Machine-learning estimates for materials that may not exist (not simulated directly):

Fe5I9Cl6O45 (P6_3), at 300 K
functional: ML-r2SCAN
coherences' conductivity κ_C as a percentage of total lattice thermal conductivity: 28.2

Y2As4O13 (P1), at 300 K
functional: ML-r2SCAN
coherences' conductivity κ_C as a percentage of total lattice thermal conductivity: 27.2

Li12SiTe3O17 (C2), at 300 K
functional: ML-r2SCAN
coherences' conductivity κ_C as a percentage of total lattice thermal conductivity: 15.9

Ba2AuAs (Fm-3m), at 300 K
functional: ML-r2SCAN
coherences' conductivity κ_C as a percentage of total lattice thermal conductivity: 9.4